# Predictions of a model fitted to DFT

MgMo on amorphous HfO2; ML-DFT-r2SCAN (remark: a learned potential made the glass); unrelaxed work of separation: 1.93 J/m^2
CuS (space group #63); ML-DFT-r2SCAN; bare plasma frequency ωpl: 3.34 eV
Nb2VO6 (space group #136), one niobium and one vanadium atom with their lattice sites swapped, charge: 0; ML-r2SCAN+U; defect formation energy E_form of a closely spaced antisite pair: 0.76 eV
Sr4Ca9AgSn6Pt3 (space group #99); ML-DFT-r2SCAN; E_form: -0.79 eV atom⁻¹
Pb5Ti6MgO18 (space group #99); ML-DFT-HSE06; E_form: -2.48 eV atom⁻¹
amorphous Si61Zr27Ni12 oxide; ML-DFT-r2SCAN (remark: a learned potential made the glass); εs: 7.44
Ba38Ga14Te48 glass; ML-r2SCAN+rVV10 (remark: a learned potential made the glass); mass per unit volume: 5.22 g/cm³
ZnF2(100) covered by La2Hf2O7(110); ML-r2SCAN+rVV10 (remark: this method failed a lab check); work of separation: 0.91 J/m^2